Na4Y3ScO8 (R-3m) was studied in ML-r2SCAN, where its shear modulus equals 63 GPa.
amorphous HfO$_2$-Ta$_2$O$_5$ (molar ratio 87:13) was studied in ML-r²SCAN+rVV10 (remark: a learned potential made the glass), where its Young's modulus equals 139 GPa.
Within an ML model of the study of adsorption in HSE06 (starting from r²SCAN's structures), the BaSbS$_3$(010) surface (P2$_1$/c, no. 14) is found to have an adsorption energy of OH by HSE06 of 0.58 eV.
Within ML-r²SCAN+rVV10, two-layer NbO$_2$Cl (remark: this method failed a lab check) is found to have a work of separation of 0.257 J/m².
Cs$_2$BiRhH$_6$ (P$\bar{3}$m1, no. 164) was studied in ML-r2SCAN, where its hole mass equals 1.37 m_e.
Within ML-r²SCAN+rVV10 with HSE06 band edges, R3m GeTe(11-20) on P43212 Cu2S(101) is found to have a valence offset (film less substrate) of 0.63 eV.
Within ML-r²SCAN+U, MgCoP$_2$O$_7$ (C2, no. 5) (temp. 300 K) is found to have an isotopically pure lattice thermal conductivity of 2.71 W/(m K).
Within ML-r2SCAN, V$_2$S$_3$O$_{14}$ (P$\bar{1}$, no. 2) is found to have a predicted band gap of 1.78 eV.
Within ML-r2SCAN, Rb$_2$NaSnOF$_5$ (Cm, no. 8) (remark: without LO-TO splitting) is found to have a highest zone-center phonon frequency of 677 cm-1.
Within ML-HSE06, HfV4Bi3Se9O7 (P21/c) is found to have an electronic permittivity of 8.5.
Within an ML model of a dielectric-dependent hybrid + SOC, β-AlGaO3/β-Ga2O3 on β-Al1.5In0.25Ga0.25O3(001) (remark: this method failed a lab check) is found to have a hole barrier from the first layer into the second of -0.11 eV.
Within ML-r²SCAN+rVV10 with HSE06 band edges, the rhombohedral CaCO$_3$(10$\bar{1}$4)/hexagonal InN(10$\bar{1}$0) heterojunction is found to have a valence offset (film less substrate) of -1.97 eV.